Formula, Space group, Functional, Remark, ω_max(Γ) [cm-1]
K₃Ce₃NpS₈, R3̄m, ML-r2SCAN, without LO-TO splitting, 273
Ce₂TeF₄, R3̄m, ML-r2SCAN+U, without LO-TO splitting, 342
Ca₂ZrTiSn₂O₁₀, P1̄, ML-r2SCAN, without LO-TO splitting, 769
ReIr₃, Pm3̄m, ML-r2SCAN, without LO-TO splitting, 172
LaYMgO₄, P4̄2₁m, ML-r2SCAN+U, without LO-TO splitting, 655
KLiFe₂As₂O₈, Pnma, ML-PBEsol+U, without LO-TO splitting, 888
Ra₃MgRu₂O₉, P6₃/mmc, ML-r2SCAN, without LO-TO splitting, 738
Fe₂CoO₄, I4₁/a, ML-r2SCAN+U, without LO-TO splitting, 651
C₁₄H₁₆N₂O₆Zn, P2₁/c, ML-r2SCAN+rVV10, without LO-TO splitting, 3473
Pb₂MnTeO₆, Fm3̄m, ML-r2SCAN+U, without LO-TO splitting, 721
RbAlHfO₄, Pna2₁, ML-r2SCAN, without LO-TO splitting, 956
SrSe₃, P4̄2₁m, ML-r2SCAN+rVV10, without LO-TO splitting, 252